Estimates for ideal, clean interfaces

Within estimated r2SCAN+rVV10, the orthorhombic SrZnO₂(001)/TiO₂(110) [P4₂/mnm] interface is found to have a work of separation of 1.2 J/m². Within estimated r2SCAN+rVV10, the cubic BeSe(111)A/hexagonal K₃Bi(101̄0) interface is found to have a work of separation of 0.6 J/m². the tetragonal Hf₃Te₂(001)/tetragonal NbAs(001) interface was studied in estimated r2SCAN+rVV10, where its work of separation equals 1.8 J/m². Fd-3m Ge(100) on P21/c Ca3WO6(001) was studied in estimated r2SCAN+rVV10, where its work of separation equals 1.6 J/m².